Wherever a method is named below, the value is a machine-learned estimate of what it would give, not a calculation or measurement. Some random noise has been added.

Going by estimated HSE06, the E_bind (energy cost of separating the pair) for neutral defects for a Hf_i-S_i pair in zircon-type O4SiZr should be 6.11 eV.
Note that the estimated HSE06 pair binding energy (> 0 is attractive) for neutral pair from neutral constituents for a complex of a phosphorus dopant on an aluminum site and a manganese dopant on an aluminum site in rhombohedral LAO is about 1.3 eV.
With the estimated HSE06 functional, the complex binding energy (neutral pair from neutral constituents, > 0 is attractive) for In-site Pd neighboring a vacancy on the Ga sublattice in CuAu-I ordered InGaAs2 (#115, ordered alloy) works out to 0.0 eV.
The entry for a defect pair of a substitutional Ag impurity at the Ti site and an O-site vacancy in antiferrodistortive SrTiO3 records the estimated HSE06 association energy for neutral defects (isolated defects minus complex) as about 5.13 eV.
The estimated HSE06 number for the binding energy (separated minus paired, all defects neutral) of an added Na atom on top of the layer as a nearest neighbour of the Ag-on-Te substitution in single-layer MoTe$_{2}$ is 0.9 eV.
The estimated HSE06 data give the Eb (> 0 is attractive) for neutral pair from neutral constituents for a substitutional As impurity at the P site neighboring a substitutional Cu impurity at the Ga site (As_{P}–Cu_{Ga}) in GaP as 0.0 eV.
If estimated HSE06 is used for a defect pair of a C substitutional on As and a Se substitutional on As in zinc-blende BAs, the resulting binding energy (positive if they attract) (between neutral defects) is 2.04 eV.
